{"compound": "amorphous Si74C26 (at.%, ρ = 2.475 g/cm³)", "method": "ML-r2SCAN+rVV10", "remark": "a learned potential made the glass", "elastic modulus [GPa]": 156}
{"compound": "AlGaN2(10-10)–V3Pd interface", "method": "ML-r2SCAN", "areal energy density of the interface [J/m^2]": 1.34}
{"compound": "amorphous Nb35Zn23As37Sb5", "method": "ML-r2SCAN+rVV10", "remark": "a learned potential made the glass", "material density [g/cm³]": 6.90}
{"compound": "amorphous Se8Ga6Te86", "method": "ML-r2SCAN+D3", "remark": "a learned potential made the glass", "formation energy per atom [eV atom⁻¹]": 0.05}
{"compound": "OsHg3Mg8S12", "space_group": "Cmce, #64", "method": "ML-r2SCAN", "E_f [eV atom⁻¹]": -1.11}
{"compound": "I41/a CaZnF4(001) on P-62m CaAgAs(10-10)", "method": "ML-r2SCAN+rVV10", "remark": "this method failed a lab check", "ideal work of separation [J/m^2]": 1.22}
{"compound": "Li3PO4", "space_group": "Pmn21, #31", "system": "Mg_Li", "method": "ML-r2SCAN with HSE06 band edges", "remark": "further charges may be stable", "E(1-/0) - E_VBM [eV]": 7.79}
{"compound": "MoP(0001)/NiSi3P4(101) interface, lattice match 3", "method": "ML-r2SCAN+rVV10", "remark": "this method failed a lab check", "ideal work of separation [J/m^2]": 3.72}
{"compound": "BeGeAsP", "space_group": "P63mc, #186", "method": "ML-r2SCAN", "static dielectric constant ε0": 11.5}
{"compound": "TbAs(100)/ZnTe(100)", "method": "ML-r2SCAN+rVV10 with HSE06 band edges", "remark": "this method failed a lab check; 4f levels left out", "n-type SBH [eV]": 1.65}
{"compound": "Mg0.0625Cd0.0625Zn0.875O/GaN interface (substrate: GaN(0001))", "method": "ML-HSE06+SOC", "remark": "this method failed a lab check", "conduction-band edge of GaN above that of Mg0.0625Cd0.0625Zn0.875O [eV]": 0.44}
{"compound": "Th(111)/ScPt3(111) interface", "method": "ML-r2SCAN+rVV10", "remark": "this method failed a lab check", "ideal work of separation [J/m^2]": 3.98}
{"compound": "Rh4Pt5Ru2Ir10Zn3", "space_group": "P-6m2, #187", "method": "ML-r2SCAN", "E_f [eV atom⁻¹]": -0.10}
{"compound": "Ag4Zn4Y3SrBa4", "space_group": "P-62m, #189", "method": "ML-r2SCAN", "E_f [eV atom⁻¹]": -0.18}
{"compound": "CuIr6Mo", "space_group": "P4/mmm, #123", "method": "ML-r2SCAN", "bulk modulus K [GPa]": 329}
{"compound": "Cu4Pd3Hf2", "space_group": "C2/m, #12", "method": "ML-r2SCAN", "bulk modulus K [GPa]": 171}